Approximate values: calculated results with some random noise added.

For the fluorine–sulfur complex (F_O–S_O) in monoclinic HfO₂ (remark: a level of F_O–S_O may be missing), the metastable (0/-1) defect level above the top of the valence band expected from approximate r2SCAN is about 4.20 eV.
Approximate HSE06+SOC predicts the band offset VBM(first layer) − VBM(second layer) for the interface of Zn₀.₈₇₅Cd₀.₁₂₅Se₀.₆₈₇₅Te₀.₃₁₂₅ with Hg₀.₆₈₇₅Zn₀.₃₁₂₅S₀.₈₇₅Te₀.₁₂₅, coherently strained to (110)-oriented InP to be 0.46 eV.
Approximate HSE06 predicts the binding energy of the complex (positive if bound) for neutral pair from neutral constituents for the fluorine–molybdenum complex (F_O–Mo_In) in cubic In₂O₃ to be about -0.50 eV.
We report the approximate r2SCAN segregation energy from bulk Al₀.₅Ga₀.₅As for the Al₀.₅Ga₀.₅As/GaAs(001) heterostructure with an interfacial As atom replaced by O (areal density 0.78 × 10¹⁴ cm⁻²) as about -0.05 eV.
With exchange and correlation described by approximate r2SCAN, the partition energy in Al₀.₅Ga₀.₅As relative to GaAs for the Al₀.₅Ga₀.₅As/GaAs(001) heterostructure with an interfacial As atom replaced by C (areal density 1.56 × 10¹⁴ cm⁻²) is about -0.2 eV.
The table lists the approximate HSE06 (0/-1) defect level above the top of the valence band for the nitrogen–strontium complex (N_O–Sr_Hf) in HfO₂ (Pca2₁, orthorhombic) as 2.10 eV.
The entry for Im-3 IrP3(100) on I41/amd BaCu2O2(001) records the approximate r2SCAN+rVV10 with HSE06 band edges band offset CBM(film) − CBM(substrate) as -0.5 eV.
Result for Mn in place of Al, Ga or In at the interface of In0.5Al0.5As on In0.5Ga0.5As(001) (1.44×10¹⁴ per cm²), approximate r2SCAN level, E(In site, bulk In₀.₅Ga₀.₅As) − E(main interface site): about 0.1 eV.
For Sn migration by the vacancy mechanism in Nb (Im-3m, bcc, on Nb's site, paired with a vacancy of Nb), the 3D migration barrier at the approximate r2SCAN level of theory is about 0.8 eV.
The approximate r2SCAN+rVV10 with HSE06 band edges data give the band offset VBM(bottom layer) − VBM(top layer) for SnSb2Te4 on InSe (remark: this method failed a lab check: barrier for holes) as -1.6 eV.
